compound & method & remark & result \\
\hline
GaP(110) with a WNi4 overlayer & ML-DFT-r2SCAN & - & interface energy E_int 0.57 J m-2 \\
Cd0.75Mg0.25Te/In0.25Al0.75Sb on GaSb(001) & ML-HSE06 + spin-orbit coupling & this method failed a lab check & conduction band offset (second layer relative to the first layer) 0.31 eV \\